These calculated values have been blurred a little, so none is exact

Crystal & Symmetry & System & Method & Remark & Result \\
\hline
germanium & - & Si_Ge substitutional defect in the first coordination shell of substitutional Bi on the Ge site & approximate HSE06 & - & neutral-state association energy 0.18 eV \\
α-quartz SiO2 & - & Mg substituting for Si in the first coordination shell of the Cu_i defect & approximate HSE06 & Mg_Si–Cu_i(0) can rearrange into a lower defect; Mg_Si–Cu_i can rearrange into a lower defect & 0/-1 level, VBM-referenced 4.5 eV \\
monoclinic HfO2 & - & S in place of one O atom paired with Ti substituting for Hf & approximate HSE06 & - & position of the -1/-2 level above the VBM 5.47 eV \\
crystalline InGaZnO4, with Ga and Zn ordered in rows & - & Ta interstitial with charge +5 & approximate r2SCAN & The r2SCAN search in the smaller supercell gave a path whose top lies 0.4 eV above this path's highest saddle in that same cell; In r2SCAN a form with the displaced host atom further from the guest, or the host further rearranged, lies up to 1.2 eV below the lowest compact form & migration barrier (along [0 1 0]) 1.65 eV \\
zircon-type HfSiO4 & - & Si on Hf's site next to Y on Hf's site & approximate HSE06 & the host may rearrange around Si_Hf–Y_Hf(+1) & transition level for +1/0 relative to the VBM 0.37 eV \\
zinc-blende InP & F-43m & N on the P sublattice next to one Be atom in place of a host In atom & approximate HSE06 & - & position of the +2/-1 level above the VBM 0.63 eV \\
3C-SiC & - & P_Si substitutional defect in the first coordination shell of the Si monovacancy & approximate HSE06 & P_Si–v_Si can rearrange into a lower defect; v_Si can rearrange into a lower defect & fixed-charge binding energy for P_Si(+1) + v_Si(-1) + e⁻ → P_Si–v_Si(-1) 0.88 eV \\
wurtzite GaN & P63mc & Sn occupying one Ga site next to one Mn atom in place of a host Ga atom & approximate HSE06 & - & binding energy of the complex formed via Mn_Ga(+1) + Sn_Ga(+1) → Mn_Ga–Sn_Ga(+2) -0.71 eV \\
wurtzite AlN & P63mc & Hf_Al-O_N pair & approximate HSE06 & - & binding energy for all-neutral constituents 1.44 eV \\
α-Al2O3 & - & Ca on Al's site next to Ge on Al's site & approximate HSE06 & - & defect-pair binding energy for Ca_Al(-1) + Ge_Al(-1) → Ca_Al–Ge_Al(-2) -0.66 eV \\
orthorhombic Si2N2O & - & B_Si-H_i pair & approximate HSE06 & - & transition level above valence band (+1/0) 0.08 eV \\
zinc-blende ZnTe & - & complex of P at a Te site and a vacant Zn site & approximate HSE06 & the host may rearrange around P_Te–v_Zn(+1); P_Te–v_Zn can rearrange into a lower defect & energy lowering upon pairing, P_Te(-1) + v_Zn(0) + 2 h⁺ → P_Te–v_Zn(+1) 1.24 eV \\
rutile TiO2 & - & Ga replacing a Ti atom & approximate HSE06 & sensitive to the host's soft mode & position of the 0/-1 level above the VBM 0.38 eV \\
fluorite CaF2 & - & O occupying one F site next to a vacancy on the Ca sublattice & approximate HSE06 & O_F–v_Ca can rearrange into a lower defect & association energy for O_F(0) + v_Ca(-2) → O_F–v_Ca(-2) -0.01 eV \\
BN & F-43m & sulfur in place of one nitrogen atom next to a silicon atom occupying a boron site & approximate HSE06 & - & fixed-charge binding energy for S_N(+1) + Si_B(0) → S_N–Si_B(+1) -0.86 eV \\
zinc-blende GaAs & - & gallium replacing an arsenic atom beside beryllium on the gallium site & approximate HSE06 & - & transition level for 0/-1 relative to the VBM 0.89 eV \\
cubic Sc2O3 & - & complex of a F_O substitution and a Mg atom occupying a Sc site & approximate HSE06 & a level of F_O–Mg_Sc(-2) may be missing & energy of the 0/-2 transition below the conduction band bottom 0.23 eV \\
rock-salt TiN & - & Ti-site Au with an adjacent Ti vacancy & approximate r2SCAN & - & rate-limiting migration barrier (in all three dimensions) 4.17 eV \\
ZnSe & F-43m & P in interstitial configuration [+1], zinc-blende & approximate r2SCAN & - & long-range migration barrier (in all three dimensions) 0.57 eV \\
GeO2 & P3121 & vacancy-mediated nitrogen diffusion, α-quartz, on O's site, paired with a vacancy of O, charge -1 & approximate r2SCAN & At the highest saddle the closed shell isn't the lowest electronic state & migration energy (in all three dimensions) 3.85 eV \\
zinc-blende AlAs & - & O on As's site next to interstitial H & approximate HSE06 & - & fixed-charge binding energy for O_As(+1) + H_i(-1) → O_As–H_i(0) 1.86 eV \\
Hf0.5Zr0.5O2 in hafnia's polar orthorhombic form, with Hf and Zr in alternate (001) planes & - & Mg at a site normally held by Hf in the first coordination shell of a vacancy left by a missing O atom & approximate HSE06 & - & binding energy (positive if they attract) (Fermi level at mid-gap) 1.09 eV \\
Nb & - & interstitial O, bcc & approximate r2SCAN & - & hopping barrier for long-range diffusion (in all three dimensions) 0.97 eV \\
molybdenite (MoS2) & P63/mmc & nearest-neighbor pair of fluorine at a sulfur site and chlorine at a sulfur site & approximate HSE06 & - & complex binding energy for total charge +1 0.21 eV \\